Estimates, from a fitted model

ML-estimated bandgap [eV]
AgCl10Sb3 is 2.96
TmO12 is 2.26
NaIn0.96Fe0.04O2 is 3.29
Sm4Si3Se12 is 1.90
HfTi2S6 [Fdd2, orthorhombic] is 0.83
SnSe0.3S0.7 is 1.02
Cu3NbS3.7Se0.3 is 2.51
CoHgSe2 is 0.60
AgBO2 is 3.00
Y0.1In0.9HO2 [Pmn2_1, orthorhombic] is 4.00
Ho3Mg0.5Sn0.9Ge0.1S7 is 2.23
EuMgSi2AsO5 is 2.26
Rb2TeBr4I2 is 1.67
Ga1.96Tl0.04Se2.95 is 2.22
Ca3La6W2Se16 is 0.94
Ce3Mg0.5S6.94Se0.06Si is 2.42